formula, symmetry, system, method, ionisation energy [eV]
Cs2TeI6, P4/mnc, "(101) surface, from the bulk band edges", ML-HSE06, 6.2